These calculated values have been blurred a little, so none is exact

crystal	system	method	result
4H-SiC	Sc substituting for Si beside substitutional Cl on the C sublattice	approximate HSE06	energy of the +1/0 transition above the valence band top 2.9 eV
monoclinic HfO2	S replacing an O atom beside Ca on the Hf site	approximate HSE06	transition level above valence band (0/-2) 2.54 eV